Machine-learning estimates, not calculations

Crystal	Space group	System	Theory	Remark	Result
InGaZnO4	P2/m	Ag_In substitution next to lithium on the zinc site, an ordered alloy	ML-predicted HSE06	-	binding energy of the complex formed via Ag_In(-2) + Li_Zn(-1) → Ag_In–Li_Zn(-3) -0.64 eV
β-Ga2O3	-	complex of a missing O atom and a Li interstitial	estimated HSE06	-	charge-neutral pair binding energy 0.17 eV
monoclinic HfO2	P21/c	nearest-neighbor pair of an extra, interstitial nitrogen atom and a beryllium atom occupying a hafnium site	surrogate HSE06	-	binding energy at E_F = mid-gap 1.63 eV
SiC	P63mc	Cu on C moving with a neighbouring V_C in the +1 charge state, 4H	estimated r2SCAN	-	hopping barrier for long-range diffusion 3.98 eV
wurtzite AlN	-	nearest-neighbor pair of interstitial Na and an As atom occupying a N site	ML-HSE06	shallow levels aren't counted	transition level above valence band (+2/+1) 0.8 eV
bixbyite Sc2O3	-	complex of Ca replacing a Sc atom and Ta replacing a Sc atom	ML-predicted HSE06	-	neutral-state association energy 4.5 eV
α-quartz SiO2	-	As on O's site next to interstitial K	ML-HSE06	-	binding energy (positive if they attract) (As_O(0) + K_i(+1) → As_O–K_i(+1)) 0.43 eV
diamond-cubic Ge	Fd-3m	complex of the Ag-on-Ge substitution and Zn substituting for Ge at nearest-neighbour separation	ML-predicted HSE06	shallow levels aren't counted	0/-1 thermodynamic level below the CBM 0.66 eV
Si2N2O	Cmc21	interstitial Li atom and the N monovacancy on neighbouring sites	ML-predicted HSE06	shallow levels aren't counted	E_C − ε(-1/-2) 0.63 eV
wurtzite GaN	-	complex of W substituting for Ga and a N interstitial	ML-HSE06	-	binding energy (positive if they attract) (W_Ga(+1) + N_i(-1) → W_Ga–N_i(0)) 2.15 eV
rock-salt MgO	-	B_Mg-F_i complex	ML-predicted HSE06	shallow levels aren't counted	ε(+2/+1) referenced to the valence band edge 0.35 eV
α-Al2O3	R-3c	single Mn interstitial as a nearest neighbour of Ca on the Al sublattice	ML-predicted HSE06	shallow levels aren't counted	transition level for +3/+2 relative to the VBM 0.96 eV